A fitted model's guesses (not first-principles results).

With ML-r2SCAN+D4, we obtain for the (10-13) surface of Al7HSe7Br8 (P-3m1, trigonal) a surface energy σ of 0.20 J/m2.